Properties predicted by machine learning.

We ran ML-DFT-r2SCAN on Ca2Mn6Nb3V9W10 in I-4m2 and found that its shear modulus is 66 GPa.

We ran ML-r2SCAN with HSE06 band edges on HfC on SiGe(001) (remark: this method failed a lab check) and found that its electron barrier is 0.56 eV.

When K2Y(CO3)(PO4) in P21/m is calculated with ML-DFT-HSE06, the predicted band gap is 6.54 eV.

We ran ML-DFT-r2SCAN on AgInZrF6 in P-31c and found that its hole mass is 2.03 m_e.

When Zr12Nb8Al5Co9Ni6 in Pm is calculated with ML-DFT-r2SCAN, the bulk modulus is 156 GPa.

We ran ML-DFT-r2SCAN on Mg₄Ti₇AsO₁₆ in R-3m and found that its predicted band gap is 0.00 eV.

We ran ML-r2SCAN+rVV10 on the RhTe₂/single-layer BiOCl junction and found that its unrelaxed work of separation is 0.23 J/m².

We ran ML-r2SCANh on SrBiTaO₅ in P2₁/c and found that its electronic permittivity is 4.20.

When the Ba₂ZrS₄ (001) (I4/mmm)/SrO (100) (Fm-3m) interface is calculated with ML-r2SCAN+rVV10 (remark: this method failed a lab check), the work of separation is 0.50 J/m².

We ran ML-DFT-r2SCAN on SrAu₄Ba₂Cu in R-3m and found that its predicted band gap is 0.00 eV.

When a (113)-oriented surface of NdTiFeCo₅As₄ in Cmcm is calculated with ML-DFT-r2SCAN, the adsorption energy of CH3 by r2SCAN is 0.12 eV.

When Ca₃ScAlSb₄ in Pbam is calculated with ML-DFT-r2SCAN, the electron effective mass is 0.42 electron masses.

When F on O's site in ErPO4 in I41/amd is calculated with ML-DD-RSH-CAM (remark: further charges may be stable; 4f levels left out), the transition level above valence band (0/-1) is 6.68 eV.

We ran ML-r2SCAN+rVV10 with HSE06 band edges on InTaO₄ (110) (P2/c) deposited on GeSb₂Te₄ (0001) (R-3m) and found that its valence offset (film less substrate) is -3.07 eV.

We ran ML-HSE06 + spin-orbit coupling on InAlN (In fraction 0.3125)/In₀.₂₅Al₀.₅Ga₀.₂₅N on a (0001) Al₀.₆₂₅Ga₀.₃₇₅N substrate (remark: this method failed a lab check) and found that its electron barrier from the first layer into the second is 0.08 eV.

We ran ML-DFT-r2SCAN on InAlTe₃ in Cc (remark: without LO-TO splitting) and found that its highest zone-center phonon is 339 cm⁻¹.

We ran ML-r2SCAN+rVV10 on non-crystalline WCaOxNy (W:Ca = 89:11, O:N = 36:64) (remark: a learned potential made the glass) and found that its density is 8.13 g/cm³.

When RbH₂PO₄ in P2/c is calculated with ML-DFT-r2SCAN, the electron effective mass is 0.49 electron masses.

We ran ML-r2SCAN+U+rVV10 on CoAl₂Br₈ in C2/m (remark: without LO-TO splitting) and found that its highest zone-center phonon is 445 cm⁻¹.

We ran ML-DFT-r2SCAN on Ba₃LaZn₈Sn₅Pd in Immm and found that its shear modulus is 28.5 GPa.

We ran ML-DFT-r2SCAN on Mg₅Ti₇Al₅Ir₆W in Immm and found that its formation energy is -0.67 eV per atom.

We ran ML-r2SCAN+rVV10 with HSE06 band edges on MgSe (0001)A (P6₃mc) with a Ru₅Si₃ (010) (Pbam) overlayer (remark: this method failed a lab check) and found that its electron barrier is 1.49 eV.

We ran ML-DFT-r2SCAN on PbAl2S4 in Cccm and found that its formation energy is -1.12 eV per atom.

We ran ML-DFT-HSE06 on the (010) surface of Rb4C9S9 in P-1 (from the bulk band edges) and found that its ionization energy is 5.00 eV.